Surrogate-model predictions

At the ML-predicted HSE06 level, a complex of a Ta atom occupying a Ga site and an O_i interstitial in monoclinic Ga2O3 (remark: shallow levels aren't counted) shows an energy of the +2/0 transition above the valence band top of 2.03 eV.
According to surrogate HSE06, a nearest-neighbor pair of a Si atom occupying an O site and an In_La substitution in hexagonal La2O3 [P-3m1] (remark: shallow levels aren't counted) has a transition level for +4/+2 relative to the VBM of 2.73 eV.
At the ML-predicted HSE06 level, the C_O-N_i pair in ceria (CeO2) [Fm-3m] (remark: shallow levels aren't counted) shows a transition level above valence band (+1/0) of 2.75 eV.
According to ML-estimated HSE06, lutetium on the hafnium site next to scandium substituting for hafnium in HfO2 [Pca21] (remark: shallow levels aren't counted) has a transition level above valence band (+1/0) of 0.53 eV.
According to estimated HSE06, a nearest-neighbor pair of substitutional silicon on the arsenic sublattice and magnesium replacing an aluminum atom in B3 AlAs (remark: shallow levels aren't counted) has a transition level above valence band (0/-1) of 0.12 eV.
According to surrogate HSE06, Zn substituting for Ga beside La replacing a Ga atom in wurtzite GaN [P63mc] (remark: shallow levels aren't counted) has a thermodynamic charge transition level (+1/0) from the valence band of 0.1 eV.
According to ML-predicted HSE06, the Ti_Hf-Be_i complex in hafnon, HfSiO4 (remark: shallow levels aren't counted) has a -1/-2 charge-state transition energy above the VBM of 6.17 eV.
According to ML-estimated HSE06, the first-neighbour pair formed by substitutional As on the C site and one Co atom in an interstitial position in diamond (remark: shallow levels aren't counted) has a 0/-1 thermodynamic level (from VBM) of 5.23 eV.
According to surrogate HSE06, interstitial H immediately neighbouring Ga substituting for In in zinc-blende InP (remark: shallow levels aren't counted) has a position of the +1/-1 level above the VBM of 1.33 eV.
According to ML-HSE06, an iodine atom occupying an oxygen site next to a Re_Zr substitution in monoclinic ZrO2 (remark: shallow levels aren't counted) has a position of the -2/-3 level above the VBM of 5.01 eV.
According to ML-estimated HSE06, a complex of Mg replacing a Si atom and a W atom occupying a Zr site in zircon, ZrSiO4 (remark: shallow levels aren't counted) has a transition level for +1/0 relative to the VBM of 0.84 eV.
According to ML-predicted HSE06, C in place of one Si atom paired with Ga on the Si site in β-Si3N4 [P63/m] (remark: shallow levels aren't counted) has a ε(0/-1) − E_V of 1.24 eV.